compound  space group  system  functional  remark  (+1/0) level relative to the valence band maximum [eV]
F1 La1 O1  R$\bar{3}$m, No. 166  V$_{F}$ defect  ML-r2SCAN with HSE06 band edges  further charges may be stable  4.45
Al2 As4 Ga3 P1  P$\bar{1}$, No. 2  As$_{Ga}$ defect  ML-DD-RSH-CAM  further charges may be stable  1.07
Si2As5RuSe11  P3m1  As on Si's site  ML-DFT-HSE06  further charges may be stable  0.40
At1 K3 O1  Pm$\bar{3}$m, No. 221  K$_{i}$ defect  ML-DFT-HSE06  further charges may be stable  2.05
Sr4Sb2O9  P63/m  F on O's site  ML-DFT-HSE06  further charges may be stable  3.77
F5 Ge1 In1  Immm, No. 71  V$_{F}$ defect  ML-DD-RSH-CAM  further charges may be stable  4.03
Dy2 O3  C2/m, No. 12  S$_{O}$ defect  ML-r2SCAN with HSE06 band edges  further charges may be stable; 4f levels left out  0.95
Bi2 S3  C2/m, No. 12  S$_{Bi}$ defect  ML-DFT-HSE06  further charges may be stable  0.84
Ag2 Be1 S4 Si1  Pc, No. 7  Sr$_{Ag}$ defect  ML-DFT-HSE06  further charges may be stable  3.23
B1 F1 N2 Sr2  Pnma, No. 62  C$_{N}$ defect  ML-DFT-HSE06  further charges may be stable  0.51
Ga2 Te5  I4/m, No. 87  F$_{Te}$ defect  ML-r2SCAN+rVV10 with HSE06 band edges  further charges may be stable  0.88
chalcopyrite AgInTe$_2$  -  In$_{Te}$ defect  ML-r2SCAN+rVV10 with HSE06 band edges  further charges may be stable  0.52